Surrogate-model predictions

Calculations on I41/amd YSi2(001) on P-4m2 CdZnTe2(001) [zincblende (100)] with estimated r²SCAN+rVV10 (remark: this method failed a lab check: work of separation) yield a work of separation of 0.63 J m-2.